# Values estimated by a neural network for real and hypothetical materials (not first-principles results)

Calculations on Fe3NiPt4 (space group Pmma) with ML-r²SCAN yield a ρ(300 K) of 8.5 uOhm cm.

Calculations on CuTa₃ (space group No. 187) with ML-r²SCAN yield a ρ(300 K) of 30.7 uOhm cm.

With ML-r²SCAN, we obtain for Th₂Ge₄Sb₃Pd (space group No. 12) a ρ(300 K) of 55 uOhm cm.

With ML-r²SCAN, we obtain for Ti₃Mn₅AuC₃ (space group No. 62) a ρ(300 K) of 85 uOhm cm.

With ML-r²SCAN, we obtain for TiNi₆Cu (space group No. 123) a ρ(300 K) of 12.4 uOhm cm.

With ML-r²SCAN, we obtain for Pd₇Cu₄Sn (space group No. 164) a ρ(300 K) of 5.1 uOhm cm.

Calculations on Ti₂W₃C₃ (space group No. 166) with ML-r²SCAN yield a ρ(300 K) of 28.2 uOhm cm.

With ML-r²SCAN, we obtain for Ti₄GeN₃ (space group No. 166) a ρ(300 K) of 37.4 uOhm cm.

With ML-r²SCAN, we obtain for TbCoSi2 (space group Amm2) a ρ(300 K) of 32.9 uOhm cm.

With ML-r²SCAN, we obtain for BaAlSn₂ (space group No. 12) a ρ(300 K) of 55 uOhm cm.

Calculations on Na₂BaTe (space group No. 139) with ML-GGA-PBEsol yield a ρ(300 K) of 31.6 uOhm cm.

With ML-r²SCAN, we obtain for SrIr₆As₄ (space group No. 187) a ρ(300 K) of 71 uOhm cm.

Calculations on YCoCuSi₂ (space group No. 65) with ML-r²SCAN yield a ρ(300 K) of 14.7 uOhm cm.

Calculations on Hf₂Zn (space group No. 139) with ML-r²SCAN yield a ρ(300 K) of 31.2 uOhm cm.

With ML-r²SCAN, we obtain for Nd2MgGe2 (space group P4/mbm) a ρ(300 K) of 50 uOhm cm.

Calculations on Ni₂Zn₂H (space group No. 64) with ML-r²SCAN yield a ρ(300 K) of 10.0 uOhm cm.

Calculations on Ba₂AuZn₃ (space group No. 69) with ML-r²SCAN yield a ρ(300 K) of 49 uOhm cm.

Calculations on Sc4IrTe (space group Pnma) with ML-r²SCAN yield a ρ(300 K) of 166 uOhm cm.

Calculations on Nb2Ga3 (space group Fdd2) with ML-r²SCAN yield a ρ(300 K) of 43.8 uOhm cm.

Calculations on ScHf₂N₃ (space group No. 164) with ML-r²SCAN yield a ρ(300 K) of 14.2 uOhm cm.

Calculations on Nb3Ti4Ge2N10 (space group P-3m1) with ML-GGA-PBEsol yield a ρ(300 K) of 36.7 uOhm cm.

Calculations on Ac8La16C3N9 (space group C2/m) with ML-r²SCAN yield a ρ(300 K) of 136 uOhm cm.

Calculations on OsVO₄ (space group No. 65) with ML-GGA-PBEsol yield a ρ(300 K) of 33.2 uOhm cm.

Calculations on La₃₆Zr₃In₁₀Sn₃ (space group No. 44) with ML-r²SCAN yield a ρ(300 K) of 267 uOhm cm.